Surrogate-model predictions

Q: What does ML-predicted r²SCAN+rVV10 give for P63/mmc Be(0001) on I4/mmm WSi2(001)?
A: The ideal work of separation is 2.48 J/m^2.